# Neural-network predictions for known or invented materials (not calculations)

Q: What does ML-DFT (r2SCAN) give for Zr12Zn3PRuPt4 in I422?
A: The elastic shear modulus is 39.6 GPa.

Q: What does ML-DFT (r2SCAN) give for YAlO2S in P4mm (T = 300 K)?
A: The k_L (no isotope scattering) is 22.7 W m⁻¹ K⁻¹.

Q: What does ML-RPBE give for the (10-10) surface of Zr3Zn3Al2 in P63/mcm?
A: The ΔE_C (RPBE) is 1.07 eV.

Task: estimate the ML-r²SCAN+rVV10 result for a-S55Te23Ge16Sb6 (remark: a learned potential made the glass).
Answer: Young's modulus E 16.2 GPa

Task: estimate the ML-DFT (r2SCAN) result for a (100) slab of Cu3NbO4 in Pnma.
Answer: surface energy per unit area 0.45 J/m²

Q: What does ML-r²SCAN with HSE06 band edges give for a P monovacancy (V_P) in alpha-BP3N6 (under the most favorable growth conditions for the defect) (remark: further charges may be stable)?
A: The defect formation enthalpy with the Fermi energy at midgap is 6.71 eV.

Task: estimate the ML-DFT (r2SCAN) result for Ta2B/InAs(110).
Answer: γ_int 1.35 J/m²

Q: What does ML-DFT (r2SCAN) give for MgCd2Te2Se in P31 (temperature: 300)?
A: The isotopically pure average lattice thermal conductivity at 300 K (r2SCAN, BTE) is 3.4 W m⁻¹ K⁻¹.

Task: estimate the ML-DFT (r2SCAN) result for ordered BaMn3Si0.5Ge0.5 in R-3m.
Answer: plasma frequency 1.28 eV

Q: What does ML-hybrid DFT (HSE06) give for Li5GaSe4 in Pmmn?
A: The estimated E_gap is 3.40 eV.

Q: What does ML-r²SCAN+rVV10 with HSE06 band edges give for monoclinic Al2O3(100)/ScNiBi(110)?
A: The valence band offset ΔE_v (positive if lower in the substrate) is -4.80 eV.

Q: What does ML-r²SCAN+rVV10 with HSE06 band edges give for antisite Cd on the Se sublattice (Cd_Se) in ordered Mg0.75Cd0.25Se in P-4m2 (remark: further charges may be stable)?
A: The (0/1−) acceptor level above the valence band is 3.00 eV.

Q: What does ML-r²SCAN+rVV10 give for a (201) slab of C14H20O8 in C2?
A: The valence band maximum below the vacuum level is 6.02 eV.

Q: What does ML-r²SCAN with HSE06 band edges give for Ta3B4/BAs(001) (remark: this method failed a lab check)?
A: The barrier height Φ_Bn is 1.30 eV.

Task: estimate the ML-DFT (r2SCAN) result for the PbZr/Al2O3 interface (remark: a learned potential made the glass; this method failed a lab check).
Answer: effective work function of the metal on the dielectric 4.05 eV

Q: What does an ML model of the study of adsorption in HSE06 (starting from r²SCAN's structures) give for a (100) slab of LaSc2Al3O9 in Pnma?
A: The adsorption energy E_ads of OH calculated with the HSE06 hybrid functional is 1.06 eV.